Estimated by a model fitted to DFT

## C, La on C moving with a neighbouring V_C [0], diamond-cubic
estimated r2SCAN results
migration barrier: 9.7 eV

## fluorite CaF2, +2 state of Mo atom at an interstitial site
estimated HSE06 results
migration barrier: 2.04 eV

## In2O3 (Ia-3), Pd interstitial [+3], bixbyite
surrogate r2SCAN results
hopping barrier for long-range diffusion: 1.33 eV

## ZrSiO4 (I41/amd), Sb in interstitial configuration [+5], zircon-type
surrogate r2SCAN results
activation energy for migration: 1.99 eV

## SiO2, O-site F with an adjacent O vacancy with charge +3, α-quartz
surrogate r2SCAN results
energy barrier for diffusion (excluding formation): 3.31 eV

## SnO2 (P42/mnm), diffusing Sr interstitials in charge state +2, rutile
estimated HSE06 results
migration energy: 0.68 eV

## GaP (F-43m), N migration by the vacancy mechanism, zinc-blende, on P's site, paired with a vacancy of P, charge +1
estimated r2SCAN results
migration barrier: 2.78 eV

## InGaZnO4, Ar interstitial, q = 0, ordered crystalline
surrogate r2SCAN results
migration barrier: 1.03 eV

## germanium, Ni_Ge + V_Ge complex in the +2 charge state
ML-estimated HSE06 results
migration enthalpy: 1.14 eV

## GeO2, C interstitial in charge state -2, α-quartz
ML-r2SCAN results
migration barrier: 1.77 eV

## LaAlO3, interstitial Nb atoms [+2], rhombohedral
surrogate HSE06 results
migration energy: 1.87 eV

## CdTe, Ta interstitial in the 0 charge state, zinc-blende
ML-estimated r2SCAN results
migration barrier: 1.01 eV

## Ga2O3, interstitial B [+1], β-phase
surrogate r2SCAN results
migration enthalpy: 1.28 eV

## NiSi, interstitially diffusing H, orthorhombic
ML-estimated r2SCAN results
activation energy for migration: 0.56 eV

## Al2O3, interstitially diffusing Cr with charge 0, corundum
surrogate r2SCAN results
migration barrier: 3.17 eV

## TiO2 (I41/amd), interstitial Cr diffusion, anatase, charge +6
ML-HSE06 results
migration barrier: 1.93 eV